Formula	Symmetry	Case	Theory	Remark	Result
ordered AgAlTe<sub>1.5</sub>S<sub>0.5</sub>	C2	(201) face	ML-r²SCAN	-	γ<sub>surf</sub> 0.4 J m⁻²
Yb<sub>2</sub>Pd<sub>3</sub>Ga<sub>9</sub>	C2/c	neutral vacancy on the Pd sublattice (V<sub>Pd</sub>), Pd-rich limit	ML-r²SCAN	-	E<sub>f</sub> 2.1 eV
Ti<sub>2</sub>CrNi	Fm-3m	-	ML-r²SCAN	-	estimated bandgap 0.0 eV
La<sub>0.5</sub>Bi<sub>0.5</sub>ScO<sub>3</sub>/BaTi<sub>0.25</sub>Ge<sub>0.75</sub>O<sub>3</sub> heterojunction on LaYO<sub>3</sub>(001)	-	-	an ML model of a dielectric-dependent hybrid + spin-orbit coupling	this method failed a lab check	conduction band lineup (BaTi<sub>0.25</sub>Ge<sub>0.75</sub>O<sub>3</sub> measured from La<sub>0.5</sub>Bi<sub>0.5</sub>ScO<sub>3</sub>) -1.9 eV
Pbam Pb3O4(100) on Pnnm OsAs2(001)	-	-	ML-r2SCAN+rVV10	this method failed a lab check	W<sub>sep</sub> 1.7 J m⁻²
amorphous Ge77Ti23 oxynitride with 26% N	-	-	ML-r²SCAN	a learned potential made the glass	estimated electronic band gap taking tail states into account 2.3 eV
GeV<sub>2</sub>O<sub>5</sub>	C2/c	(101) face, from the bulk band edges	ML-r²SCAN	-	ionization potential 5.2 eV
RbBe<sub>2</sub>F<sub>5</sub>	C2/c	-	ML-r²SCAN	-	ΔE<sub>f</sub> -3.5 eV/atom